These calculated values have been blurred a little, so none is exact.

Approximate HSE association energy (isolated defects minus complex) for Fermi energy at the valence band edge for a complex of a Zn antisite on the Ga site and a Ga antisite on the Zn site in IGZO (P2/m, chemically ordered alloy): 0.0 eV.
The table lists the approximate r²SCAN partitioning energy (bulk In₀.₂₅Ga₀.₇₅N minus bulk GaN) for Fe replacing Ga or In at the interface of In₀.₂₅Ga₀.₇₅N grown on GaN(0001) (2.85·10¹⁴ at./cm²) (remark: a nearly equal site gives another shift) as about -0.1 eV.
Note on diffusion of the Mo(Ni)-V(Ni) complex in fcc nickel: peak energy of the highest guest-atom jump with approximate r²SCAN is about 1.23 eV.
The approximate HSE association energy (isolated defects minus complex) for Cl(S)⁺ + Ta(Mo)⁻ ⇌ (Cl(S)-Ta(Mo))⁰ for a complex of Ta on the Mo site and Cl on the S site in molybdenite (molybdenum(IV) sulfide) (P6₃/mmc) is about 0.8 eV.
The E(impurity at interface) − E(impurity in bulk Si) obtained with approximate HSE for zinc occupying Ge or Si lattice sites at the interface of germanium on (001)-oriented silicon (1.69·10¹⁴ at./cm²) is about -0.9 eV.
Based on approximate r²SCAN, the most negative segregation energy for gold containing dissolved selenium at 850 kelvin is estimated at -0.30 eV.
